Properties predicted by machine learning for known or invented materials

CrLiKO4 (P21/c); ML-r2SCAN meta-GGA; energy separation ΔE to the next valence band: 0.001 eV
Ta2IrPtSn2 (I-42d); ML-r2SCAN meta-GGA; highest electromechanical coupling k² in the thickness-shear mode: 2.0 %
Gd3Co2Ir3 (Cmcm); ML-r2SCAN meta-GGA; visible transmittance T_vis at a film thickness of 10 nm: 20.4 %
U15MoAm16Te47I (Cm); ML-r2SCAN+rVV10; cell volume per atom: 33.7 Å³/atom